Neural-network predictions for possibly hypothetical materials (not first-principles results):

compound	functional	remark	predicted gap without tail states [eV]
Ge22As20Sb58 glass	ML-r2SCAN+D3	a learned potential made the glass	1.07